formula & symmetry & method & ∂Eg/∂p [meV/GPa] \\
\hline
CoS₄TlZr & Imma & ML-DFT-r2SCAN & -55 \\
Fe₅Fr₂O₁₀Rb₃ & Fd-3m & ML-r²SCAN+U & 7 \\
Ba₃Mn₂O₉Ti & P-3m1 & ML-r²SCAN+U & 37 \\
Na2Si2O5 & Pbam & ML-DFT-r2SCAN & 61 \\
MgSeO3 & Pnma & ML-DFT-r2SCAN & -2 \\
C₄O₁₂SrZn₃ & R32 & ML-DFT-r2SCAN & 29 \\
C₆H₆I₂P₂O & P-1 & ML-r²SCAN+rVV10 & -87 \\
CuGa2AsTe2 & Cmc21 & ML-DFT-r2SCAN & 76 \\
GeRa₂Se₄ & P2₁/m & ML-r²SCAN+rVV10 & -29 \\
Al₄O₇Sn & Pmn2₁ & ML-DFT-r2SCAN & 14 \\
AlO₅ScTi & Pnnm & ML-DFT-r2SCAN & 10 \\
Ag₃Bi₃Rb₄Sr₃Te₁₁ & P1 & ML-r²SCAN+rVV10 & -37 \\
MnS₂Zn & P3m1 & ML-DFT-r2SCAN & -19 \\
O₁₇Zn₇Zr₂ & I-4m2 & ML-r²SCAN+rVV10 & 7 \\